Estimates, from a fitted model

For each compound: ML-estimated lattice constant c [Å]; ML-estimated volume per atom [Å³]; ML-estimated bulk modulus [gigapascals]; ML-estimated melting point T_m [K]
YbFe4B [P6/mmm]: 4.807, 12.71, 140, 1584
RbPb2C2O6F [P63/mmc]: 9.89, 14.82, 51, 1055
Ti2AlC0.11N0.89 [P63/mmc]: 14.73, 13.02, 170, 2327
KVNiF6 [P4_2/mnm]: 7.84, 13.62, 53, 1203
RbSn2 [P6_3/mmc]: 11.12, 37.0, 22, 821
Gd0.072Lu0.828Fe6Sn6 [P6/mmm]: 8.06, 17.01, 110, 1378
EuGeBi [P4/nmm]: 7.51, 28.2, 43, 1139
Zr2Pd2Co [P4_2/mnm]: 4.948, 16.84, 150, 1432
SmMgSi [P-62m]: 4.186, 22.6, 67, 1649
Rb3Er2Br9 [R-3c]: 16.26, 34.8, 15, 1024
Ca2ZnWO6 [I4/m]: 8.30, 11.71, 150, 1898